Crystal, Space group, Theory, Result
AlPtAgSe4, I-4, ML-r2SCAN, electronic permittivity 11.3
BaCd2(CO3)3, Cc, ML-r2SCAN, electronic permittivity by r2SCAN 2.98
TaAuO4, P2_1/m, ML-HSE06, electronic permittivity 5.09
NaEuIrH6, F-43m, ML-r2SCAN and r2SCAN+rVV10, electronic permittivity 4.90
Li2AcInSe4, Ama2, ML-r2SCAN, electronic permittivity by r2SCAN 5.60
Ga3SmSrO7, Cmm2, ML-HSE06, electronic permittivity 3.24
Mn3ZnSe4, Pmn2_1, ML-r2SCAN and r2SCAN+rVV10, electronic permittivity 5.94
BiScTe3, Pnma, ML-r2SCAN, electronic permittivity 12.8
CdSc2O4, Pnma, ML-r2SCAN, electronic permittivity 4.69
Na3Sr2US6, P-1, ML-r2SCAN, electronic permittivity by r2SCAN 4.54
HfKS3, C2/c, ML-HSE06, electronic permittivity 4.80
In2Cd3Te6, R3, ML-r2SCAN, electronic permittivity by r2SCAN 7.95
Mn2Na2Si2O7, P2_1/c, ML-HSE06, electronic permittivity 2.70
SrYScTe4, P-1, ML-r2SCAN, electronic permittivity by r2SCAN 7.73
dicalcium silicate (Ca2SiO4), Pnma, ML-HSE06, electronic permittivity 2.72
MgZnGe2As4, I-4, ML-HSE06, electronic permittivity 10.8
Ru16Se7S24O, P21, ML-r2SCAN, electronic permittivity 14.4
lanthanum disilicate (La2Si2O7), P2_1/m, ML-r2SCAN, electronic permittivity by r2SCAN 3.29
ordered In0.5Ga0.5F2, Pnma, ML-r2SCAN, electronic permittivity by r2SCAN 3.20
BaSiN2, Cmce, ML-HSE06, electronic permittivity 4.67
IrBa3TlO6, R-3c, "ML-HSE06, on the structure from r2SCAN", electronic permittivity in HSE06 5.08
BiSnSr2As, P2_1/m, ML-r2SCAN, electronic permittivity by r2SCAN 11.4
Nb2Ti2LaAg3O12, Pn-3, ML-HSE06, electronic permittivity 5.99
Sn2TaBF12, P-1, ML-HSE06, electronic permittivity 2.46